Estimated by a model fitted to DFT

Formula; Space group; Case; Functional; Remark; Result
diamond cubic Si; Fd-3m; interstitial H next to interstitial vanadium (V, which isn't a vacancy); estimated HSE06; -; binding energy of the complex (energy cost of separating the pair) for Hᵢ′ + vanadiumᵢ• → (Hᵢ–vanadiumᵢ)× 1.86 eV
wurtzite AlN; -; Fe on Al's site next to Zn on Al's site; estimated HSE06; -; binding energy (positive if they attract) (between neutral defects) 0.34 eV
α-Al2O3; -; Ti on Al's site next to interstitial Na; ML-predicted HSE06; -; fixed-charge binding energy for Ti_Al(+1) + Na_i(+1) → Ti_Al–Na_i(+2) -0.34 eV
HfZrO4; Pc; C substituting for Hf paired with one W atom in place of a host Hf atom at nearest-neighbour distance, an ordered alloy; surrogate HSE06; -; association energy for C_Hf(+2) + W_Hf(+2) → C_Hf–W_Hf(+4) 0.43 eV
monoclinic Ga2O3; -; Se on O's site next to interstitial Cu; ML-estimated HSE06; shallow levels aren't counted; E_C − ε(+4/+2) 3.34 eV
cubic diamond (C); -; Be on C's site next to interstitial Mn; ML-HSE06; -; complex binding energy for total charge -1 3.71 eV
GaSb-I; -; F substituting for Sb and the H interstitial side by side; ML-predicted HSE06; -; E_B (neutral) 1.71 eV
3C-SiC; F-43m; Na atom occupying a C site paired with a S_C substitution; estimated HSE06; -; binding energy (positive if they attract) (Fermi level at the conduction band's bottom) 1.37 eV
zinc-blende GaAs; -; one Ge atom in place of a host Ga atom with the As-on-Ga substitution as its nearest neighbour; estimated HSE06; shallow levels aren't counted; ε(+2/+1) − E_V 0.52 eV
orthorhombic Si2N2O; -; Ge occupying one Si site as a nearest neighbour of the Be interstitial; surrogate HSE06; shallow levels aren't counted; thermodynamic charge transition level (0/-2) from the valence band 5.76 eV
monoclinic HfO2; -; O at a Hf site paired with a Fe interstitial; estimated HSE06; -; reaction energy gain for O_Hf(-3) + Fe_i(0) → O_Hf–Fe_i(-3) 2.57 eV
cubic ZnS; -; complex of Se on the S site and a vacant Zn site; ML-estimated HSE06; shallow levels aren't counted; location of ε(+2/+1) above the valence band edge 0.12 eV
β-Si3N4; -; Mg on the Si sublattice immediately neighbouring As at a site normally held by N; ML-estimated HSE06; shallow levels aren't counted; transition level above valence band (-1/-2) 3.05 eV
zinc-blende GaP; -; Al on Ga's site next to Zn on Ga's site; ML-HSE06; -; pair binding energy (Al_Ga(0) + Zn_Ga(-1) → Al_Ga–Zn_Ga(-1)) 0.01 eV
zinc-blende CdTe; F-43m; one C atom in place of a host Cd atom and N on the Te sublattice side by side; ML-predicted HSE06; shallow levels aren't counted; +1/-1 charge-state transition energy above the VBM 1.12 eV
hafnon, HfSiO4; -; nearest-neighbor pair of a Cu_i interstitial and an Y_Hf substitution; estimated HSE06; shallow levels aren't counted; transition level above valence band (+1/0) 2.73 eV